Surrogate-model predictions

When a vacancy left by a missing Hf atom adjacent to the N interstitial in monoclinic HfO2 (P21/c) is calculated with ML-predicted HSE06, the reaction energy gain for v_Hf(-4) + N_i(-3) → v_Hf–N_i(-7) is -1.14 eV.